Predictions of a model fitted to DFT for real and hypothetical materials (not simulated directly)

With ML-DFT-r2SCAN, we obtain for the strontium–palladium anti-site defect pair in SrPd in Cmcm (charge: 0) a formation energy of a close antisite pair of 3.96 eV.
Calculations on a (1 0 0) slab of silicon (Si) in Pm-3n (from the bulk band edges) with ML-DFT-HSE06 yield an ionization energy of 5.68 eV.
With ML-r2SCAN+rVV10, we obtain for a (0 1 0) slab of arsenic nitride (AsN) in Pbcn an E_surf of 0.16 J m-2.
Calculations on Sr2ZnGa3Al4 in P-4m2 with ML-DFT-r2SCAN yield a plasma frequency of 4.08 eV.
With ML-r2SCAN with HSE06 band edges, we obtain for InGaAs2(110) covered by VIr (remark: this method failed a lab check) an n-type SBH of -0.11 eV.
With ML-DFT-r2SCAN, we obtain for a-Si0.42Sr0.34B0.24O1.082N0.305 (remark: a learned potential made the glass) a static dielectric constant of 8.4.
Calculations on TiGa9Sn2O18 in Pnma with ML-r2SCAN+U yield a hole mass of 16.1 m_e.
With ML-DFT-r2SCAN, we obtain for RhPd2AuIn4 in R-3m a bulk modulus B of 131 GPa.
Calculations on Zr3Ga3Cu4Ni4 in R-3m with ML-DFT-r2SCAN yield a plasma frequency of 3.18 eV.
Calculations on CuPdSn4 in P21212 with ML-DFT-r2SCAN yield an E_f of -0.08 eV per atom.
Calculations on cobalt(II) perchlorate (Co(ClO4)2) in R-3 with ML-r2SCAN+rVV10 yield a shear modulus of elasticity of 18.5 GPa.
With ML-DFT-HSE06, we obtain for Pb5Hf3Ti2O15 in R3m an optical permittivity ε_opt of 5.44.